Output of a DFT surrogate for possibly hypothetical materials (not simulated directly).

formula & symmetry & method & remark & result \\
\hline
tetragonal Sr$_2$Cu$_4$SbAs$_3$ & P$\bar{4}$m2, no. 115 & ML-r²SCAN & - & C44 36 GPa \\
monoclinic Ag$_3$AsO$_4$ & C2/c, no. 15 & ML-r²SCAN & - & frequency of the highest longitudinal optical (LO) mode at the Γ point 816 1/cm \\
rhombohedral Na$_6$Li$_2$MnO$_6$ & R$\bar{3}$, no. 148 & ML-r²SCAN & - & predicted V(∂E$_g$^dir/∂V) -3.4 eV \\
Mg2VMn2 & C2/m & ML-r²SCAN & - & spontaneous magnetization 0.01 T \\
rhombohedral Ba$_4$Ta$_2$TeO$_{12}$ & R3m, no. 160 & ML-r²SCAN & - & highest phonon frequency ω$_{max}$ 864 1/cm \\
SmCaCo2C2 & P-4m2 & ML-r²SCAN & 4f moments left out & spontaneous magnetization 0.00 T \\
cubic ordered Te$_{0.75}$Se$_{2.25}$As$_2$ & Ia$\bar{3}$, no. 206 & ML-r2SCAN+rVV10 and r2SCAN & - & max. polar LO freq. 237 1/cm \\
hexagonal La$_2$VGa$_8$Cu$_2$PdRh$_2$ & P6$_3$mc, no. 186 & ML-r²SCAN & - & smallest principal value of unscreened ħω_p 1.7 eV \\